Surrogate-model predictions for possibly hypothetical materials (not simulated directly)

Calculations on Ag2GaInSe2O2 (Cmcm) with ML-r2SCAN+rVV10 shifted to the HSE06 gap yield a direct optical absorption coefficient α at λ = 589 nm of 6 per μm.
With ML-r2SCAN+rVV10 shifted to the HSE06 gap, we obtain for NpLiIn2Br6 (R3) a direct optical absorption coefficient α at λ = 589 nm of 0 per μm.
With ML-r2SCAN shifted to the HSE06 gap + SOC, we obtain for SnRuTe (P2_13) a direct optical absorption coefficient α at λ = 589 nm of 41 per μm.
With ML-r2SCAN shifted to the HSE06 gap, we obtain for IrRhMgS4 (Imma) a direct optical absorption coefficient α at λ = 589 nm of 1 per μm.
With ML-r2SCAN+U shifted to the HSE06 gap, we obtain for TaAl3Cr4S9O4 (P-1) a direct optical absorption coefficient α at λ = 589 nm of 2 per μm.
Calculations on C10H12ClN5O3 (P21) with ML-r2SCAN+rVV10 shifted to the HSE06 gap yield a direct optical absorption coefficient α at λ = 589 nm of 0 per μm.
With ML-r2SCAN+rVV10 shifted to the HSE06 gap, we obtain for VIn9SiAg3Se19 (P4/nmm) a direct optical absorption coefficient α at λ = 589 nm of 6 per μm.
Calculations on MgSr8Ba3As8 (R3m) with ML-r2SCAN+rVV10 shifted to the HSE06 gap yield a direct optical absorption coefficient α at λ = 589 nm of 6 per μm.
Calculations on Y3PTe3 (P6_3/m) with ML-r2SCAN+rVV10 shifted to the HSE06 gap yield a direct optical absorption coefficient α at λ = 589 nm of 12 per μm.
With ML-r2SCAN+rVV10 shifted to the HSE06 gap, we obtain for PrHS2O6 (Pca2_1) a direct optical absorption coefficient α at λ = 589 nm of 0 per μm.
With ML-r2SCAN+rVV10 shifted to the HSE06 gap, we obtain for C4H10BrNO3 (P2_1) a direct optical absorption coefficient α at λ = 589 nm of 0 per μm.
Calculations on AuGaS2 (C2/c) with ML-r2SCAN+rVV10 shifted to the HSE06 gap yield a direct optical absorption coefficient α at λ = 589 nm of 0 per μm.
Calculations on sodium iodide (NaI) (Pm-3m) with ML-r2SCAN shifted to the HSE06 gap yield a direct optical absorption coefficient α at λ = 589 nm of 0 per μm.
With ML-r2SCAN shifted to the HSE06 gap + SOC, we obtain for NaCa2Cl5 (C2/c) a direct optical absorption coefficient α at λ = 589 nm of 0 per μm.
With ML-r2SCAN shifted to the HSE06 gap, we obtain for CdMg2K3F9 (P-1) a direct optical absorption coefficient α at λ = 589 nm of 0 per μm.
With ML-r2SCAN shifted to the HSE06 gap, we obtain for Ga2Al4Ge3I2O20 (Pm) a direct optical absorption coefficient α at λ = 589 nm of 0 per μm.